Crystal; Symmetry; System; Theory; E_vac − EF [eV]
LiSnS₂(10-14) surface; No. 166; -; ML-r²SCAN; 4.61
Co₃FeO₈(013) surface; No. 71; -; ML-r²SCAN; 6.61
TiNb4C4; C2/m; (100) surface; ML-PBEsol; 4.21
Au2ZnPt; Fm-3m; (111) surface; ML-r²SCAN; 4.92
Ba2Co3Ge; R-3m; (10-14) surface; ML-r²SCAN; 2.30
YAlGe2; I4/mmm; (001) surface; ML-r²SCAN; 4.65
MoAs4; C2/c; (100) surface; ML-r²SCAN; 4.93
Pd₅C₃Bi(2-1-12) surface; No. 149; -; ML-r²SCAN; 4.45
Ba3RuP3; Cmce; (010) surface; ML-r²SCAN; 2.21
Zr4V4Ge3Si; Pmmn; (111) surface; ML-r²SCAN; 3.94
MgPtIn(101) surface; No. 62; -; ML-r²SCAN; 3.90
Nb₄NiC₂(010) surface; No. 63; -; ML-r²SCAN; 3.89
Sr₃AgIn(111) surface; No. 63; -; ML-r²SCAN; 2.59
SrYGa3; Cmcm; (010) surface; ML-r²SCAN; 2.34
Cu4In3; R-3; (3-2-12) surface; ML-r²SCAN; 4.37
Ba₃La₃AlVPt₅(0001) surface; No. 156; -; ML-r²SCAN; 2.40